Estimates from a network trained on simulations for real and hypothetical materials (not first-principles results):

## Y-Al-Fe compound YAl$_2$Fe$_2$ in P$\bar{3}$m1, #164
ML-r2SCAN meta-GGA results
imaginary part of the interband dielectric function at 0.75 eV: 39.5

## La-Ag-Zn-Ga compound LaAg$_3$ZnGa in P2/m, #10
ML-r2SCAN meta-GGA results
imaginary part of the interband dielectric function at 0.75 eV: 54

## Sn$_2$ZnSi (tin zinc silicide) in P4/mmm, #123
ML-r2SCAN meta-GGA results
imaginary part of the interband dielectric function at 0.75 eV: 55

## Ba-Cu-Zn-Sn compound Ba$_2$Cu$_4$ZnSn$_3$ in P$\bar{4}$m2, #115
ML-r2SCAN meta-GGA results
imaginary part of the interband dielectric function at 0.75 eV: 33.4

## Hf3Fe7Mo7CN15 in P31m
ML-r2SCAN meta-GGA results
imaginary part of the interband dielectric function at 0.75 eV: 26.0

## La3Rh2Al4 in C2/m
ML-r2SCAN meta-GGA results
imaginary part of the interband dielectric function at 0.75 eV: 50.5

## Sc-Hf-Pd-Ni compound ScHfPdNi in I$\bar{4}$m2, #119
ML-r2SCAN meta-GGA results
imaginary part of the interband dielectric function at 0.75 eV: 30.5

## ordered BaPd$_2$P$_{0.5}$As$_{1.5}$ in P$\bar{4}$m2, #115
ML-r2SCAN meta-GGA results
imaginary part of the interband dielectric function at 0.75 eV: 37.1

## Ta$_8$ReSi$_2$C in Pm, #6
ML-r2SCAN meta-GGA results
imaginary part of the interband dielectric function at 0.75 eV: 48.4

## Si$_2$ZrNi in F$\bar{4}$3m, #216
ML-r2SCAN meta-GGA results
imaginary part of the interband dielectric function at 0.75 eV: 40.0

## NiAuGe$_2$ (nickel gold germanide) in Pmn2$_1$, #31
ML-r2SCAN meta-GGA results
imaginary part of the interband dielectric function at 0.75 eV: 47.0

## Eu$_2$O$_2$(ZrN$_2$) in P$\bar{3}$m1, #164
ML-r2SCAN meta-GGA results
imaginary part of the interband dielectric function at 0.75 eV: 5.6

## La-Cu compound La$_8$Cu in I4/mmm, #139
ML-r2SCAN meta-GGA results
imaginary part of the interband dielectric function at 0.75 eV: 81

## Ba-Al-Ag-Ga compound Ba$_2$Al$_4$AgGa$_3$ in P$\bar{4}$m2, #115
ML-r2SCAN meta-GGA results
imaginary part of the interband dielectric function at 0.75 eV: 36.3

## Sr3Be3Co7Si6Ni14 in P-3m1
ML-r2SCAN meta-GGA results
imaginary part of the interband dielectric function at 0.75 eV: 43.3

## Mg$_9$Ga$_4$FeNi$_2$Ag$_3$ in Pmmn, #59
ML-r2SCAN meta-GGA results
imaginary part of the interband dielectric function at 0.75 eV: 66

## NiSc$_2$Se$_6$ (nickel scandium selenide) in C2/m, #12
ML-r2SCAN+rVV10 results
imaginary part of the interband dielectric function at 0.75 eV: 12.3

## Nb$_6$GaC$_4$ (niobium gallium carbide) in Cmcm, #63
ML-r2SCAN meta-GGA results
imaginary part of the interband dielectric function at 0.75 eV: 51.1

## Co-Al compound CoAl$_8$ in I4/mmm, #139
ML-r2SCAN meta-GGA results
imaginary part of the interband dielectric function at 0.75 eV: 96

## Ti-Al compound Ti$_7$Al in Fm$\bar{3}$m, #225
ML-r2SCAN meta-GGA results
imaginary part of the interband dielectric function at 0.75 eV: 57

## Fe-Ir-Cu compound FeIrCu in P4/nmm, #129
ML-r2SCAN meta-GGA results
imaginary part of the interband dielectric function at 0.75 eV: 53

## Ti$_4$V$_5$Fe$_3$Sn$_2$Au$_2$ in I$\bar{4}$m2, #119
ML-r2SCAN meta-GGA results
imaginary part of the interband dielectric function at 0.75 eV: 45.6

## Cr-Nb-Ru compound CrNb$_2$Ru$_3$ in P4/mmm, #123
ML-r2SCAN meta-GGA results
imaginary part of the interband dielectric function at 0.75 eV: 56

## Sc-Zn-Ir compound Sc$_2$ZnIr$_2$ in Immm, #71
ML-r2SCAN meta-GGA results
imaginary part of the interband dielectric function at 0.75 eV: 33.2

## TiRhZn in P-62c
ML-r2SCAN meta-GGA results
imaginary part of the interband dielectric function at 0.75 eV: 46.9

## Ni-Ru-Ga compound NiRu$_3$Ga$_4$ in R$\bar{3}$c, #167
ML-r2SCAN+rVV10 results
imaginary part of the interband dielectric function at 0.75 eV: 25.8

## SrMgGa3 in I4mm
ML-r2SCAN meta-GGA results
imaginary part of the interband dielectric function at 0.75 eV: 25.8

## La-Ir-Ga compound La$_3$Ir$_2$Ga$_4$ in C2/m, #12
ML-r2SCAN meta-GGA results
imaginary part of the interband dielectric function at 0.75 eV: 47.3

## NiPtSc2 in P21/m
ML-r2SCAN meta-GGA results
imaginary part of the interband dielectric function at 0.75 eV: 40.1

## TiHfZrP$_3$ (titanium hafnium zirconium phosphide) in P2$_1$/m, #11
ML-r2SCAN meta-GGA results
imaginary part of the interband dielectric function at 0.75 eV: 39.8

## Nb$_{12}$SiNi$_2$Ag$_3$ in I4/mmm, #139
ML-r2SCAN meta-GGA results
imaginary part of the interband dielectric function at 0.75 eV: 69

## Mn-V-Cr-Ir compound Mn$_4$VCrIr in I4/mmm, #139
ML-r2SCAN meta-GGA results
imaginary part of the interband dielectric function at 0.75 eV: 28.9